Learned estimates of DFT results for real and hypothetical materials (not first-principles results)

## Ce1 Cl6 Cs1 K1 in P-31c
ML-r2SCAN+rVV10 shifted to the HSE06 gap results
direct-transition absorption onset at α = 1 × 10⁴ cm⁻¹: 3.5 eV

## Br3 Hg1 Rb1 in C2/c
ML-r2SCAN+rVV10 shifted to the HSE06 gap results
direct-transition absorption onset at α = 1 × 10⁴ cm⁻¹: 2.8 eV

## Al1 O12 Re3 in R3m
ML-r2SCAN shifted to the HSE06 gap results
direct-transition absorption onset at α = 1 × 10⁴ cm⁻¹: 5.2 eV

## Ac1 As2 Cs3 O6 in P-3m1
ML-r2SCAN shifted to the HSE06 gap results
direct-transition absorption onset at α = 1 × 10⁴ cm⁻¹: 4.8 eV

## (NH4)2HfCl6 in I-4
ML-r2SCAN+rVV10 shifted to the HSE06 gap results
direct-transition absorption onset at α = 1 × 10⁴ cm⁻¹: 5.4 eV

## Ca10V6Ni5O30 in Cmce
ML-r2SCAN shifted to the HSE06 gap results
direct-transition absorption onset at α = 1 × 10⁴ cm⁻¹: 4.2 eV

## Al3 Bi3 O20 Sr3 Y6 in R3m
ML-r2SCAN shifted to the HSE06 gap+SOC results
direct-transition absorption onset at α = 1 × 10⁴ cm⁻¹: 1.8 eV

## Ba1 F1 Li1 S1 in P4/nmm
ML-r2SCAN shifted to the HSE06 gap results
direct-transition absorption onset at α = 1 × 10⁴ cm⁻¹: 4.6 eV

## Ni1 O4 Pt1 Zn1 in Imma
ML-r2SCAN+U shifted to the HSE06 gap results
direct-transition absorption onset at α = 1 × 10⁴ cm⁻¹: 3.2 eV

## Cs4 Nb2 O7 in C2/m
ML-r2SCAN shifted to the HSE06 gap results
direct-transition absorption onset at α = 1 × 10⁴ cm⁻¹: 5.9 eV

## LiNaNb3F9 in P-1
ML-r2SCAN shifted to the HSE06 gap results
direct-transition absorption onset at α = 1 × 10⁴ cm⁻¹: 2.4 eV

## Sr2MgMoO6 in C2/m
ML-r2SCAN+U shifted to the HSE06 gap results
direct-transition absorption onset at α = 1 × 10⁴ cm⁻¹: 3.8 eV